Estimates from a network trained on simulations for known or invented materials (not calculations)

Y₆NiTe₅ in C2/m; ML-r2SCAN+rVV10; ε2^inter(2 eV): 5.28
ZrNi6Al in P4/mmm; ML-DFT-r2SCAN; ε2^inter(2 eV): 31.1
Nb₂SiIn in R3̄m; ML-DFT-r2SCAN; ε2^inter(2 eV): 20.8
Cu₂Ni₄Ag₃Ir₃Au₆ in P1̄; ML-DFT-r2SCAN; ε2^inter(2 eV): 21.2
La₁₂Sc₅Ti₅PtRh in Pmm2; ML-DFT-r2SCAN; ε2^inter(2 eV): 22.5
CuZr2As2 in P4/mbm; ML-DFT-r2SCAN; ε2^inter(2 eV): 16.9
Sr4YPt3 in P4/mmm; ML-DFT-r2SCAN; ε2^inter(2 eV): 11.0
La2NiGa7 in I41md; ML-DFT-r2SCAN; ε2^inter(2 eV): 25.8
Y₂IrAgAu₄ in Amm2; ML-DFT-r2SCAN; ε2^inter(2 eV): 19.1
La₂PtLi₂ in Immm; ML-DFT-r2SCAN; ε2^inter(2 eV): 12.9
Ti₆Sn₂S in P6̄2m; ML-DFT-r2SCAN; ε2^inter(2 eV): 16.6
La₂AlSn₄ in C2/m; ML-DFT-r2SCAN; ε2^inter(2 eV): 22.4
MnCo₂V in I4/mmm; ML-DFT-r2SCAN; ε2^inter(2 eV): 35.3
TmP₃ in Pm3̄m; ML-DFT-r2SCAN; ε2^inter(2 eV): 14.3
ordered Mg₀.₅Zn₀.₅Pd₂ in P6̄m2; ML-DFT-r2SCAN; ε2^inter(2 eV): 16.1
AuRb₂Ba in R3̄m; ML-r2SCAN+rVV10; ε2^inter(2 eV): 2.54